README: all listed values are machine-learned estimates of what the stated method would give and should not be cited as calculations or measurements. Some random noise has been added.

Property: segregation energy (dopant energy at the best interface site minus that inside the semiconductor); system: an extra Zn atom between lattice sites at the interface between Zr0.9Al0.1O1.95 and Si(100) (remark: an idealized interface; a learned potential made the glass); estimated r2SCAN value: about -0.6 eV.
Using estimated r2SCAN, we find that the segregation energy for a single Mo interstitial at the SiGe(100) face beneath a layer of Yb (remark: an idealized interface) is -2.5 eV.
For TaPd3 (relaxed from COD 1523443) on Ge(111) with interstitial Ti at the interface (remark: an idealized interface), the best-site segregation energy expected from estimated r2SCAN is about -2.5 eV.
What does estimated r2SCAN give for the bulk-to-interface transfer energy (dopant energy at the best interface site minus that in the semiconductor) of an extra Co atom between lattice sites where ZrOs meets Si(100) (remark: an idealized interface)? -1.5 eV.
